{"compound": "Ba3Au3Al8", "space_group": "P3", "method": "ML-DFT-r2SCAN", "formation energy [eV/atom]": -0.45}
{"compound": "CrTiZn4", "space_group": "#12", "method": "ML-DFT-r2SCAN", "formation energy [eV/atom]": -0.09}
{"compound": "Cu2MnS4Zn", "space_group": "#121", "method": "ML-DFT-PBEsol", "formation energy [eV/atom]": -0.44}
{"compound": "Lu2O5Ti", "space_group": "#82", "method": "ML-r²SCAN+U", "formation energy [eV/atom]": -3.71}
{"compound": "IrO6Sn2", "space_group": "#58", "method": "ML-r²SCAN+rVV10", "formation energy [eV/atom]": -1.55}
{"compound": "Nb10Ni3Sb5Se21", "space_group": "#62", "method": "ML-r²SCAN+rVV10", "formation energy [eV/atom]": -0.77}
{"compound": "Ga2S5SrZn", "space_group": "#167", "method": "ML-r²SCAN+rVV10", "formation energy [eV/atom]": -1.16}
{"compound": "MnRb2Se6U2", "space_group": "#12", "method": "ML-optB86b-vdW", "formation energy [eV/atom]": -1.16}